ML estimates for known or invented materials (not first-principles results)

ML-HSE06 on a learned potential's paths predicts that selenium diffusing interstitially in Ba12Ca8Cd5Se25 (space group R3) (path: the easiest) has a migration energy ΔE_m of 0.63 eV.

ML-r²SCAN on a learned potential's paths gives migration of the ruthenium vacancy in HfRu (space group Pm-3m) (path: the easiest) a migration energy ΔE_m of 3.99 eV.